Estimated by a model fitted to DFT

With ML-predicted r2SCAN+rVV10, we obtain for a NbIr(100)/AlB2-type YSi₂(11-20) junction a work of separation of 3.67 J/m².
Calculations on a Gd₂BiO₂(101)/PtTe₂(0001) junction with ML-predicted r2SCAN+rVV10 yield a work of separation of 0.77 J/m².
Calculations on a PtGe(001)/TaB(010) junction with ML-predicted r2SCAN+rVV10 yield a work of separation of 4.06 J/m².
Calculations on Pnma Sr2Si(001) on R-3c AlF3(10-11) with ML-predicted r2SCAN+rVV10 yield a work of separation of 1.38 J/m².
With ML-predicted r2SCAN+rVV10, we obtain for P42/nmc ZrO2(100) on Cmc21 Ge2ON2(110) a work of separation of 2.26 J/m².
Calculations on a NbP(103)/Na₂S(110) junction with ML-predicted r2SCAN+rVV10 (remark: this method failed a lab check: work of separation) yield a work of separation of 0.67 J/m².
Calculations on a Zr₃O(10-11)/NbAu₂(11-20) junction with ML-predicted r2SCAN+rVV10 yield a work of separation of 3.62 J/m².
With ML-predicted r2SCAN+rVV10, we obtain for a NbB₂(0001)/ZrTe₅(021) junction a work of separation of 2.36 J/m².
Calculations on an α-W(110)/PdGe(101) junction with ML-predicted r2SCAN+rVV10 yield a work of separation of 3.73 J/m².
With ML-predicted r2SCAN+rVV10, we obtain for a NaLuS₂(0001)/BAs(111)B junction a work of separation of 0.48 J/m².
Calculations on a Cu(100)/cubic ZnS(111)B junction with ML-predicted r2SCAN+rVV10 (remark: this method failed a lab check: work of separation) yield a work of separation of 1.37 J/m².
With ML-predicted r2SCAN+rVV10, we obtain for an YB₂(11-20)/CuGaSe₂(110) junction (remark: this method failed a lab check: work of separation) a work of separation of 2.05 J/m².
With ML-predicted r2SCAN+rVV10, we obtain for a hexagonal NbN(10-12)/NbB(111) junction a work of separation of 4.16 J/m².
With ML-predicted r2SCAN+rVV10, we obtain for a NbAs(001)/NbAs₂(20-1) junction a work of separation of 3.91 J/m².
Calculations on a GaBO₃(10-11)/FeBO₃(10-11) junction with ML-predicted r2SCAN+rVV10 yield a work of separation of 1.15 J/m².
With ML-predicted r2SCAN+rVV10, we obtain for a V₃S(110)/ScN(100) junction (remark: this method failed a lab check: work of separation) a work of separation of 3.11 J/m².
Calculations on P4/mmm Ba2Nb5O9(001) on P63/mmc C(0001) with ML-predicted r2SCAN+rVV10 yield a work of separation of 0.99 J/m².
Calculations on a NbAs₂(20-1)/SiTe₂(0001) junction with ML-predicted r2SCAN+rVV10 yield a work of separation of 0.57 J/m².
Calculations on Pm-3m MgAg(111) on Fm-3m ThN(111) with ML-predicted r2SCAN+rVV10 yield a work of separation of 2.16 J/m².
With ML-predicted r2SCAN+rVV10, we obtain for a HoTl(110)/Sr(10-10) junction a work of separation of 1.4 J/m².
With ML-predicted r2SCAN+rVV10, we obtain for R-3m KLaO2(10-14) on Fd-3m C(100) a work of separation of 2.08 J/m².
Calculations on a Mo(110)/Cu₃Al(100) junction with ML-predicted r2SCAN+rVV10 yield a work of separation of 4.06 J/m².
Calculations on a BaGeF₆(11-20)/Ge₂Sb₂Te₅(0001) junction with ML-predicted r2SCAN+rVV10 yield a work of separation of 0.19 J/m².
With ML-predicted r2SCAN+rVV10, we obtain for a CuS(0001)/Cu₂HgSiS₄(010) junction (remark: this method failed a lab check: work of separation) a work of separation of 0.84 J/m².
With ML-predicted r2SCAN+rVV10, we obtain for a ZrGe(010)/Pd₇Se₄(100) junction a work of separation of 3.07 J/m².
Calculations on an Ag(001) coating on LaAlO₃(10−10) with ML-predicted r2SCAN+rVV10 (remark: this method failed a lab check: a work of adhesion's change between two substrates) yield a work of separation of 0.75 J/m².
Calculations on Pm-3m CsPbF3(100) on R-3c AlF3(01-12) with ML-predicted r2SCAN+rVV10 yield a work of separation of 1.35 J/m².
With ML-predicted r2SCAN+rVV10, we obtain for a fcc Co(100)/WN(0001) junction a work of separation of 6.23 J/m².
Calculations on I4/mcm Hf2Ge(101) on Cmcm InVO4(010) with ML-predicted r2SCAN+rVV10 (remark: this method failed a lab check: work of separation) yield a work of separation of 2.23 J/m².
Calculations on a MoP₂(111)/LaCd(100) junction with ML-predicted r2SCAN+rVV10 yield a work of separation of 2.7 J/m².
With ML-predicted r2SCAN+rVV10, we obtain for Cmcm YSi(111) on P63/mcm Zr5Al3C(10-10) a work of separation of 2.49 J/m².
Calculations on a FeB(001)/K₂Pt(110) junction with ML-predicted r2SCAN+rVV10 (remark: this method failed a lab check: work of separation) yield a work of separation of 1.45 J/m².